Values estimated by a neural network for real and hypothetical materials

- ruthenium niobium oxide Ru$_2$NbO$_6$ [No. 59]: ML-r2SCAN meta-GGA rigidity modulus 96 GPa
- β-Al$_{0.5}$In$_{0.25}$Ga$_{1.25}$O$_3$/β-Al$_{0.75}$Ga$_{1.25}$O$_3$ heterojunction grown on β-Al$_{0.25}$Ga$_{1.75}$O$_3$(001): an ML model of a dielectric-dependent hybrid + SOC (remark: this method failed a lab check) conduction band lineup (β-Al$_{0.75}$Ga$_{1.25}$O$_3$ measured from β-Al$_{0.5}$In$_{0.25}$Ga$_{1.25}$O$_3$) 0.47 eV
- a-Sb$_{0.35}$S$_{0.31}$Ge$_{0.23}$Ga$_{0.11}$: ML-r²SCAN+rVV10 (remark: a learned potential made the glass) Young's modulus of elasticity 39.9 GPa
- V5Sc6 [P63/mcm], (10-12) surface: ML-r2SCAN meta-GGA surface energy 1.47 J/m2
- yttrium gallium selenide Y$_3$Ga$_4$Se [No. 166], (10-11)-oriented surface: ML-r2SCAN meta-GGA work function Φ 3.51 eV
- NaSbBr$_2$Cl$_4$ [No. 84]: ML-r²SCAN+rVV10 average electron effective mass 1.01 m0
- AgSb2 [Pna21]: ML-r²SCAN and r²SCAN+rVV10 ion-clamped dielectric constant 15.9
- rock-salt MgO(100)/CdSb-type ZnAs(001) interface, fit 2: ML-r²SCAN+rVV10 with HSE06 band edges valence band lineup (MgO measured from ZnAs) -1.88 eV
- RbNb$_2$PS$_{10}$ [No. 29]: ML-r²SCAN+rVV10 average electron effective mass 4.9 m0
- Ta [Im-3m], dilute Co solute: ML-r2SCAN meta-GGA solution energy relative to the elemental solute 0.29 eV
- barium chromium sulfide BaCr$_2$S$_4$ [No. 12], (001)-oriented surface: ML-r2SCAN meta-GGA ionisation energy 2.26 eV
- Mn$_3$STeBr$_3$Cl$_3$ [No. 2]: ML-r²SCAN+rVV10 m$_h$ 3.01 m0